Properties predicted by machine learning for real and hypothetical materials (not calculations).

BaSi₇P₁₀ (space group P1, No. 1), O replacing P (O(P)), in the growth limit that most favours this defect; ML-r2SCAN with HSE06 band edges (remark: further charges may be stable); E_form (E_F at midgap) 0.56 eV
Bi2Te3 (space group R-3m), Bi vacancy, in the growth that favours it most; ML-r2SCAN+rVV10 with HSE06 band edges (remark: further charges may be stable); E_form (E_F at midgap) 0.79 eV
MgCdGe₂As₄ (space group I4̄, No. 82), native As interstitial (Asᵢ), in the growth limit that most favours this defect; ML-r2SCAN+rVV10 with HSE06 band edges (remark: further charges may be stable); E_form (E_F at midgap) 2.47 eV
Ta₂Ni₃S₈ (space group Pbam, No. 55), Ga replacing Ni (Ga(Ni)), in the growth limit that most favours this defect; ML-r2SCAN with HSE06 band edges (remark: further charges may be stable); E_form (E_F at midgap) 0.56 eV
Ag₂CdGeTeSe₃ (space group Cm, No. 8), Se-on-Te antisite (Se(Te)), in the growth limit that most favours this defect; ML-r2SCAN+rVV10 with HSE06 band edges (remark: further charges may be stable); E_form (E_F at midgap) -0.06 eV
BaTa₆O₁₆ (space group Amm2, No. 38), C replacing O (C(O)); an ML model of the study of a defect (r2SCAN, against HSE06's band edges) (remark: further charges may be stable); defect formation enthalpy at mid-gap E_F under the growth conditions most favourable to the defect 1.26 eV
PbS (space group Fm3̄m, No. 225), S-on-Pb antisite (S(Pb)), in the growth limit that most favours this defect; ML-r2SCAN+rVV10 with HSE06 band edges (remark: further charges may be stable); E_form (E_F at midgap) 1.27 eV
Tl2In2Ga2Te9 (space group P-4), F on Te's site, in the growth that favours it most; ML-r2SCAN with HSE06 band edges (remark: further charges may be stable); E_form (E_F at midgap) 1.18 eV
RbMgF₃ (space group P6₃/mmc, No. 194), Mn replacing Mg (Mn(Mg)), in the growth limit that most favours this defect; ML-r2SCAN with HSE06 band edges (remark: further charges may be stable); E_form (E_F at midgap) -0.37 eV
SiAs2 (space group Pbam), C on As's site, in the growth that favours it most; ML-r2SCAN+rVV10 with HSE06 band edges (remark: further charges may be stable); E_form (E_F at midgap) 1.93 eV
Bi12SnO20 (space group I23), interstitial H; an ML model of the study of a defect (r2SCAN, against HSE06's band edges) (remark: further charges may be stable); defect formation enthalpy at mid-gap E_F under the growth conditions most favourable to the defect 0.19 eV
SnSb₂Te₄ (space group R3m, No. 160), missing Sn atom (v(Sn)), in the growth limit that most favours this defect; ML-r2SCAN+rVV10 with HSE06 band edges (remark: further charges may be stable); E_form (E_F at midgap) -0.29 eV
MgF2 (space group Pa-3), Cl on F's site; an ML model of the study of a defect (r2SCAN, against HSE06's band edges) (remark: further charges may be stable); defect formation enthalpy at mid-gap E_F under the growth conditions most favourable to the defect 1.74 eV
GeS₂ (space group I4̄2d, No. 122), Br replacing S (Br(S)), in the growth limit that most favours this defect; ML-r2SCAN with HSE06 band edges (remark: further charges may be stable); E_form (E_F at midgap) 1.34 eV
Sr4Sn4O11 (space group P1), interstitial Li; an ML model of the study of a defect (r2SCAN, against HSE06's band edges, with one trapped carrier's self-interaction removed) (remark: further charges may be stable); defect formation enthalpy at mid-gap E_F under the growth conditions most favourable to the defect 1.69 eV
CsRb₃Ag₂As₂ (space group Pm, No. 6), Cs-on-Ag antisite (Cs(Ag)), in the growth limit that most favours this defect; ML-r2SCAN with HSE06 band edges (remark: further charges may be stable); E_form (E_F at midgap) 1.23 eV
CsMgF₃ (space group Pm3̄m, No. 221), native F interstitial (Fᵢ), in the growth limit that most favours this defect; ML-r2SCAN with HSE06 band edges (remark: further charges may be stable); E_form (E_F at midgap) 1.42 eV
Na2MgSnSe2S2 (space group C2), Sm on Mg's site, in the growth that favours it most; ML-r2SCAN with HSE06 band edges (remark: further charges may be stable); E_form (E_F at midgap) 1.05 eV
CsTa₃O₆(SeO₃)₂ (space group P3̄m1, No. 164), W replacing Ta (W(Ta)), in the growth limit that most favours this defect; ML-r2SCAN with HSE06 band edges (remark: further charges may be stable); E_form (E_F at midgap) -0.34 eV
Ba₄Al₅SiAsO₁₂ (space group I4̄, No. 82), N replacing O (N(O)); an ML model of the study of a defect (r2SCAN, against HSE06's band edges, with one trapped carrier's self-interaction removed) (remark: further charges may be stable); defect formation enthalpy at mid-gap E_F under the growth conditions most favourable to the defect 0.95 eV
Cu₂HgSiTe₃S (space group Cm, No. 8), La replacing Hg (La(Hg)), in the growth limit that most favours this defect; ML-r2SCAN+rVV10 with HSE06 band edges (remark: further charges may be stable); E_form (E_F at midgap) 1.92 eV
ScAs2 (space group Pc), Sc vacancy, in the growth that favours it most; ML-r2SCAN+rVV10 with HSE06 band edges (remark: further charges may be stable); E_form (E_F at midgap) 1.92 eV
BaSi(PO₄)₂ (space group C2/m, No. 12), Cl replacing O (Cl(O)), in the growth limit that most favours this defect; ML-r2SCAN with HSE06 band edges (remark: further charges may be stable); E_form (E_F at midgap) 2.41 eV
GaAl₃P₄ (space group P4̄3m, No. 215), Mg replacing Ga (Mg(Ga)); an ML model of the study of a defect (r2SCAN, against HSE06's band edges) (remark: further charges may be stable); defect formation enthalpy at mid-gap E_F under the growth conditions most favourable to the defect 0.65 eV
Cu2Si2TeSe3 (space group C2), Se on Te's site, in the growth that favours it most; ML-r2SCAN with HSE06 band edges (remark: further charges may be stable); E_form (E_F at midgap) -0.05 eV
Sr2GeAs4 (space group I-42d), Ge vacancy, in the growth that favours it most; ML-r2SCAN with HSE06 band edges (remark: further charges may be stable); E_form (E_F at midgap) 1.19 eV
olivine-type Mg₂GeS₄, Sb replacing Ge (Sb(Ge)); an ML model of the study of a defect (r2SCAN, against HSE06's band edges, with one trapped carrier's self-interaction removed) (remark: further charges may be stable); defect formation enthalpy at mid-gap E_F under the growth conditions most favourable to the defect 0.97 eV
Ba₂TiO₄ (space group I4/mmm, No. 139), Ag replacing Ba (Ag(Ba)), in the growth limit that most favours this defect; ML-r2SCAN with HSE06 band edges (remark: further charges may be stable); E_form (E_F at midgap) 1.68 eV
MgAu2O4 (space group I41), Ba on Au's site; an ML model of the study of a defect (r2SCAN, against HSE06's band edges, with one trapped carrier's self-interaction removed) (remark: further charges may be stable); defect formation enthalpy at mid-gap E_F under the growth conditions most favourable to the defect 4.50 eV
BeZnP₄ (space group C222₁, No. 20), missing Zn atom (v(Zn)), in the growth limit that most favours this defect; ML-r2SCAN+rVV10 with HSE06 band edges (remark: further charges may be stable); E_form (E_F at midgap) 1.75 eV
Zn₃SrTe₄ (space group P4̄3m, No. 215), Te-on-Zn antisite (Te(Zn)), in the growth limit that most favours this defect; ML-r2SCAN+rVV10 with HSE06 band edges (remark: further charges may be stable); E_form (E_F at midgap) 1.40 eV
wolframite-type GaNbO₄, Nb-on-Ga antisite (Nb(Ga)), in the growth limit that most favours this defect; ML-r2SCAN with HSE06 band edges (remark: further charges may be stable); E_form (E_F at midgap) -1.77 eV